* Sc12SeSO24 (space group R-3m): ML-HSE refractive index 2.02
* BaSr2CaBe2O12 (space group P21/m): ML-HSE refractive index 1.72
* zinc zirconate (space group Pn-3m): ML-r²SCANh, of the electrons alone, at long wavelengths refractive index 2.04
* MgB2O4 (space group Pnma): ML-HSE06, of the electrons alone, at long wavelengths refractive index 1.667